Task: estimate the ML-r2SCAN+U and HSE06 result for MnO2 in C2/m.
Answer: ε(0) 15.8

Task: estimate the ML-r2SCAN+U and HSE06 result for Rb2KMoCl6 in Fm-3m.
Answer: ε(0) 6.7

Task: estimate the ML-r²SCAN result for SrCrO4 in Pnma.
Answer: ε(0) 9.3

Task: estimate the ML-r²SCAN result for cubic Ba₂LaSbO₆ in Pn-3, No. 201.
Answer: ε(0) 24.4

Q: What does ML-r²SCAN give for orthorhombic BeSn₂O₅ in Cmcm, No. 63?
A: The ε(0) is 10.2.

Q: What does ML-r2SCAN and HSE06 give for orthorhombic Lu₂Ta₂Ga₂AgO₁₄ in Imm2, No. 44?
A: The ε(0) is 27.4.

Task: estimate the ML-r2SCAN+U and HSE06 result for triclinic Hf₂Co(H₂As₂O₇)₂·2H₂O in P-1, No. 2.
Answer: ε(0) 6.7

Q: What does ML-r2SCANh give for monoclinic Sr₂LaScO₅ in Pm, No. 6?
A: The ε(0) is 22.5.

Q: What does ML-r2SCAN and HSE06 give for monoclinic Ag₂SnTe₂S in Cc, No. 9?
A: The ε(0) is 13.5.

Q: What does ML-r²SCAN give for triclinic La₇PdNb₂₄O₇₂ in P1, No. 1?
A: The ε(0) is 34.8.

Q: What does ML-r²SCAN give for Ca11Y14O32 in C2?
A: The ε(0) is 12.8.

Q: What does ML-r2SCAN+U and HSE06 give for monoclinic LiFeF₅ in C2/c, No. 15?
A: The ε(0) is 7.0.